cobalt indate in Fd-3m by ML-r2SCAN+U -> DOS effective mass md* of the conduction band 0.246 m_0
Gd2Te2Se in R-3m by ML-r2SCAN meta-GGA -> DOS effective mass md* of the conduction band 1.51 m_0